Surrogate-model predictions

compound  symmetry  case  functional  result
zinc-blende indium phosphide  F4̄3m  Ta_In-As_P associate  ML-HSE06  complex binding energy ((As_P–Ta_In)²⁺ from As_P⁰ + Ta_In²⁺, isolated defects minus complex) 0.04 eV
monoclinic hafnium oxide  -  Coᵢ-Ta_Hf associate  ML-HSE06  complex binding energy ((Ta_Hf–Coᵢ)⁺ from Ta_Hf⁺ + Coᵢ⁰, isolated defects minus complex) 0.17 eV
tetragonal SrTiO3  I4/mcm  Nb on Sr's site next to Re on Ti's site  ML-estimated HSE06  complex binding energy ((Nb_Sr–Re_Ti)⁺ from Nb_Sr⁺ + Re_Ti⁰, isolated defects minus complex) 0.18 eV
2H-molybdenum disulfide  -  Si_Mo-Ge_Mo associate  ML-estimated HSE06  complex binding energy ((Ge_Mo–Si_Mo)³⁻ from Ge_Mo²⁻ + Si_Mo⁻, isolated defects minus complex) -0.41 eV
hexagonal germanium dioxide  -  P_O-Al_Ge associate  ML-HSE06  complex binding energy ((Al_Ge–P_O)⁻ from Al_Ge⁻ + P_O⁰, isolated defects minus complex) 0.09 eV
rutile titanium dioxide  P4₂/mnm  S_O-Cl_O associate  ML-estimated HSE06  complex binding energy ((Cl_O–S_O)⁺ from Cl_O⁺ + S_O⁰, isolated defects minus complex) 0.05 eV
h-boron nitride  P6₃/mmc  Se_N-Mg_B associate  ML-predicted HSE06  complex binding energy ((Mg_B–Se_N)⁺ from Mg_B⁰ + Se_N⁺, isolated defects minus complex) 1.42 eV
diamond (carbon)  -  Niᵢ-O_C associate  ML-estimated HSE06  complex binding energy ((O_C–Niᵢ)²⁺ from O_C⁺ + Niᵢ⁺, isolated defects minus complex) 0.5 eV
β-gallium oxide  -  Zr_Ga-F_O associate  ML-predicted HSE06  complex binding energy (neutral defects, isolated defects minus complex) -0.62 eV
monoclinic ZrO2  P21/c  Cd on Zr's site next to interstitial O  ML-estimated HSE06  complex binding energy ((Cd_Zr–Oᵢ)⁴⁻ from Cd_Zr²⁻ + Oᵢ²⁻, isolated defects minus complex) -0.45 eV
CuAu-I ordered In₀.₅Ga₀.₅As  -  Nb_Ga-Be_In associate, an ordered alloy  ML-estimated HSE06  complex binding energy ((Be_In–Nb_Ga)⁻ from Be_In⁻ + Nb_Ga⁰, isolated defects minus complex) 0.13 eV
wurtzite zinc oxide  -  Ca_Zn-Al_Zn associate  estimated HSE06  complex binding energy (neutral defects, isolated defects minus complex) 0.07 eV
wurtzite aluminum nitride  -  Te_N-Hf_Al associate  estimated HSE06  complex binding energy ((Hf_Al–Te_N)⁻ from Hf_Al⁻ + Te_N⁰, isolated defects minus complex) 1.53 eV
wurtzite beryllium oxide  -  Zn_Be-Fe_Be associate  ML-HSE06  complex binding energy ((Fe_Be–Zn_Be)⁴⁻ from Fe_Be²⁻ + Zn_Be²⁻, isolated defects minus complex) -0.71 eV
Si2N2O  Cmc21  N on O's site next to Zr on Si's site  ML-estimated HSE06  complex binding energy (neutral defects, isolated defects minus complex) -0.1 eV
zinc-blende aluminum arsenide  F4̄3m  Cuᵢ-Va_As associate  surrogate HSE06  complex binding energy ((Va_As–Cuᵢ)⁻ from Va_As⁻ + Cuᵢ⁰, isolated defects minus complex) 1.65 eV